compound; space group; case; theory; migration energy [eV]
Mg2Ge7O16; P-4b2; Mg vacancy hopping, ion charge: 2, path: the easiest; ML-HSE06 on a learned potential's paths; 1.27
lanthanum ditelluride; I4/mcm; interstitial La (La_i) diffusion, ion charge: 2, path: the easiest; ML-HSE06 on a learned potential's paths; 0.41
Sr2HfO4; I4/mmm; O vacancy hopping, ion charge: -2, path: the easiest; ML-HSE06 on a learned potential's paths; 0.47
Y2Hf3Ti2N4; R3m; N migration by the vacancy mechanism, path: the easiest; ML-r²SCAN on a learned potential's paths; 2.89